These calculated values have been blurred a little, so none is exact

[approximate HSE06] GaAs, Li-Cu pair (Li_i–Cu_Ga): complex binding energy (Fermi energy at mid-gap, isolated defects minus complex) = 0.72 eV
[approximate HSE06] tetragonal SnO, K-F pair (K_Sn–F_O): complex binding energy ((F_O-K_Sn)^{0} from F_O^{+} + K_Sn^{-}, isolated defects minus complex) = 0.5 eV
[approximate HSE06] monoclinic HfO2 (P21/c), Ca on Hf's site next to Si on Hf's site (remark: the host may rearrange around Ca_Hf–Si_Hf(0); the host may rearrange around Ca_Hf(0)): complex binding energy ((Ca_Hf-Si_Hf)^{0} from Ca_Hf^{0} + Si_Hf^{0}, isolated defects minus complex) = 1.5 eV
[approximate HSE06] AlN, Sc-Ge pair (Sc_Al–Ge_Al): complex binding energy ((Ge_Al-Sc_Al)^{+} from Ge_Al^{+} + Sc_Al^{0}, isolated defects minus complex) = -0.14 eV